{"formula": "glassy ZrLaNbOx (Zr:La:Nb = 41:35:24)", "xc": "ML-r2SCAN+rVV10", "remark": "a learned potential made the glass", "volumetric mass density [g/cm3]": 5.61}
{"formula": "glassy Ge–S (56 at.% Ge and 44 at.% S)", "xc": "ML-r2SCAN+rVV10", "remark": "a learned potential made the glass", "volumetric mass density [g/cm3]": 3.87}
{"formula": "glassy lutetium aluminum oxide (Al/(Lu+Al) = 0.44)", "xc": "ML-r2SCAN+rVV10", "remark": "a learned potential made the glass", "volumetric mass density [g/cm3]": 6.91}
{"formula": "glassy Zn–Se (24 at.% Zn and 76 at.% Se)", "xc": "ML-r2SCAN+rVV10", "remark": "a learned potential made the glass", "volumetric mass density [g/cm3]": 4.51}
{"formula": "amorphous Zn77Si23 oxynitride with 47% N", "xc": "ML-r2SCAN+rVV10", "remark": "a learned potential made the glass", "volumetric mass density [g/cm3]": 4.72}
{"formula": "melt-quenched amorphous Fe–Co–B (83 at.% Fe, 7 at.% Co and 10 at.% B)", "xc": "ML-r2SCAN", "remark": "a learned potential made the glass", "volumetric mass density [g/cm3]": 7.57}
{"formula": "glassy Si-Y-Zr-Al-O-N (cation ratio Si:Y:Zr:Al = 47:27:13:13, N/(N+O) = 0.3)", "xc": "ML-r2SCAN+rVV10", "remark": "a learned potential made the glass", "volumetric mass density [g/cm3]": 3.91}
{"formula": "glassy ZnWInOx (Zn:W:In = 56:30:14)", "xc": "ML-r2SCAN+rVV10", "remark": "a learned potential made the glass", "volumetric mass density [g/cm3]": 6.22}
{"formula": "amorphous Si75Hf14Al11 oxide", "xc": "ML-r2SCAN+rVV10", "remark": "a learned potential made the glass", "volumetric mass density [g/cm3]": 3.11}
{"formula": "amorphous Si65Ca18Sn17 oxide", "xc": "ML-r2SCAN+rVV10", "remark": "a learned potential made the glass", "volumetric mass density [g/cm3]": 3.15}
{"formula": "glassy GeZnOx (Ge:Zn = 52:48)", "xc": "ML-r2SCAN+rVV10", "remark": "a learned potential made the glass", "volumetric mass density [g/cm3]": 4.84}
{"formula": "amorphous Si57Al28Y15 oxide", "xc": "ML-r2SCAN+rVV10", "remark": "a learned potential made the glass", "volumetric mass density [g/cm3]": 2.92}